Within ML-DFT (r2SCAN), Zr3Au on amorphous HfO2 (remark: a learned potential made the glass) is found to have an unrelaxed work of separation of 3.33 J/m2.
Ru and W on each other's sites in Ta14WRu in Cmmm (charge: 0) was studied in ML-DFT (r2SCAN), where its formation energy of a close antisite pair equals -0.25 eV.
Ga5Zn3Ba2 in No. 65 was studied in ML-r2SCAN+rVV10, where its plasma frequency ω_p equals 4.44 eV.
LaMnInSe3 in P21/m was studied in ML-r2SCAN+rVV10, where its CBM effective mass equals 2.13 m_e.
Within ML-DFT (PBEsol), the (215) surface of InNi5Sb in No. 123 is found to have a work function φ of 4.60 eV.
Within ML-DFT (r2SCAN), the (10-10) surface of Ag25Hf4 in No. 191 is found to have an adsorption energy of OH calculated with the r²SCAN functional of -1.85 eV.
AlAg2Sc8 in No. 5 was studied in ML-DFT (r2SCAN), where its plasma frequency ω_p equals 1.37 eV.
Cs2AgCrTe4 in Fddd was studied in ML-r2SCAN+rVV10, where its estimated VBM–CBM gap equals 0.00 eV.